Approximate values from a learned model (not first-principles results)

ML-r²SCAN run on La8Si2Ge4As4O3 [Cmm2], (110) face finished: electron work function = 3.21 eV